Calculated results with some random noise added

baddeleyite-type hafnia, C–Sr defect pair (C_{O}–Sr_{Hf}) / approximate DFT-HSE06 / binding energy (positive if they attract) (C_O(-2) + Sr_Hf(-2) → C_O–Sr_Hf(-4)) -1.75 eV